# Predictions of a model fitted to DFT (not simulated directly)

Calculations on MgRu/a-HfO2 with ML-DFT (r2SCAN) (remark: a learned potential made the glass; this method failed a lab check) yield an effective gate work function φm,eff of 3.37 eV.
Calculations on crystalline NbIrC2/a-HfSiO4, with 2 O/nm² at the interface with ML-DFT (r2SCAN) (remark: a learned potential made the glass; this method failed a lab check) yield an effective gate work function φm,eff of 5.40 eV.
Calculations on largely disordered La3Mg/a-HfSiO4 with ML-DFT (r2SCAN) (remark: a learned potential made the glass; this method failed a lab check) yield an effective gate work function φm,eff of 3.61 eV.
Calculations on crystalline TiN on amorphous HfO2 with ML-DFT (r2SCAN) (remark: a learned potential made the glass; this method failed a lab check) yield an effective gate work function φm,eff of 3.67 eV.
Calculations on crystalline NbRu/a-HfO2 with ML-DFT (r2SCAN) (remark: a learned potential made the glass; this method failed a lab check) yield an effective gate work function φm,eff of 4.07 eV.
With ML-DFT (r2SCAN), we obtain for Tc3Co/a-SiO2 (remark: a learned potential made the glass; this method failed a lab check) an effective gate work function φm,eff of 4.24 eV.
With ML-DFT (r2SCAN), we obtain for AgNb/a-ZrO2 (remark: a learned potential made the glass; this method failed a lab check) an effective gate work function φm,eff of 3.91 eV.
With ML-DFT (r2SCAN), we obtain for Tc3Ti on amorphous ZrO2 (remark: a learned potential made the glass; this method failed a lab check) an effective gate work function φm,eff of 4.11 eV.
With ML-DFT (r2SCAN), we obtain for largely disordered ZnY/a-Al2O3 (remark: a learned potential made the glass; this method failed a lab check) an effective gate work function φm,eff of 3.35 eV.
With ML-DFT (r2SCAN), we obtain for largely disordered CaW/a-Al2O3, with 7 O/nm² at the interface (remark: a learned potential made the glass; this method failed a lab check) an effective gate work function φm,eff of 3.11 eV.
With ML-DFT (r2SCAN), we obtain for CuTi/a-HfO2 (remark: a learned potential made the glass; this method failed a lab check) an effective gate work function φm,eff of 3.66 eV.
With ML-DFT (r2SCAN), we obtain for Ba3Mg/a-HfO2 (remark: a learned potential made the glass; this method failed a lab check) an effective gate work function φm,eff of 3.24 eV.
With ML-DFT (r2SCAN), we obtain for crystalline Al3Ta/a-HfO2 (remark: a learned potential made the glass; this method failed a lab check) an effective gate work function φm,eff of 3.63 eV.
Calculations on AuCa/a-HfSiO4 with ML-DFT (r2SCAN) (remark: a learned potential made the glass; this method failed a lab check) yield an effective gate work function φm,eff of 3.73 eV.
With ML-DFT (r2SCAN), we obtain for PdV/a-HfO2, with 2 O/nm² at the interface (remark: a learned potential made the glass; this method failed a lab check) an effective gate work function φm,eff of 4.25 eV.
Calculations on crystalline Ag3TaN4/a-Al2O3 with ML-DFT (r2SCAN) (remark: a learned potential made the glass; this method failed a lab check) yield an effective gate work function φm,eff of 4.24 eV.
With ML-DFT (r2SCAN), we obtain for VTc on amorphous HfSiO4 (remark: a learned potential made the glass; this method failed a lab check) an effective gate work function φm,eff of 4.21 eV.
Calculations on Ti3Y on amorphous HfO2 with ML-DFT (r2SCAN) (remark: a learned potential made the glass; this method failed a lab check) yield an effective gate work function φm,eff of 3.35 eV.
With ML-DFT (r2SCAN), we obtain for CoNi/a-HfO2 (remark: a learned potential made the glass; this method failed a lab check) an effective gate work function φm,eff of 4.32 eV.
Calculations on crystalline W3YC4/a-HfO2, with 7 O/nm² at the interface with ML-DFT (r2SCAN) (remark: a learned potential made the glass; this method failed a lab check) yield an effective gate work function φm,eff of 3.92 eV.
With ML-DFT (r2SCAN), we obtain for crystalline IrPt on amorphous ZrO2 (remark: a learned potential made the glass; this method failed a lab check) an effective gate work function φm,eff of 5.18 eV.
With ML-DFT (r2SCAN), we obtain for crystalline Mo3ScN4 on amorphous Al2O3 (remark: a learned potential made the glass; this method failed a lab check) an effective gate work function φm,eff of 3.52 eV.
Calculations on MoRu/a-Al2O3 with ML-DFT (r2SCAN) (remark: a learned potential made the glass; this method failed a lab check) yield an effective gate work function φm,eff of 4.17 eV.
Calculations on crystalline TcAl/a-Al2O3, with 2 O/nm² at the interface with ML-DFT (r2SCAN) (remark: a learned potential made the glass; this method failed a lab check) yield an effective gate work function φm,eff of 4.58 eV.
With ML-DFT (r2SCAN), we obtain for crystalline MoTiC2/a-ZrO2 (remark: a learned potential made the glass; this method failed a lab check) an effective gate work function φm,eff of 4.19 eV.
Calculations on MnSi/a-HfO2 with ML-DFT (r2SCAN) (remark: a learned potential made the glass; this method failed a lab check) yield an effective gate work function φm,eff of 4.09 eV.
With ML-DFT (r2SCAN), we obtain for Ti3Pt on amorphous SiO2 (remark: a learned potential made the glass; this method failed a lab check) an effective gate work function φm,eff of 3.82 eV.
Calculations on Tc3Ir on amorphous SiO2 with ML-DFT (r2SCAN) (remark: a learned potential made the glass; this method failed a lab check) yield an effective gate work function φm,eff of 4.33 eV.
With ML-DFT (r2SCAN), we obtain for Ag3Sr/a-Al2O3 (remark: a learned potential made the glass; this method failed a lab check) an effective gate work function φm,eff of 3.36 eV.
With ML-DFT (r2SCAN), we obtain for crystalline Ru3SbN4/a-ZrO2, with 2 O/nm² at the interface (remark: a learned potential made the glass; this method failed a lab check) an effective gate work function φm,eff of 4.49 eV.
Calculations on largely disordered CaCr/a-Al2O3 with ML-DFT (r2SCAN) (remark: a learned potential made the glass; this method failed a lab check) yield an effective gate work function φm,eff of 3.22 eV.
With ML-DFT (r2SCAN), we obtain for Tc3Ti/a-Al2O3, with 7 O/nm² at the interface (remark: a learned potential made the glass; this method failed a lab check) an effective gate work function φm,eff of 5.01 eV.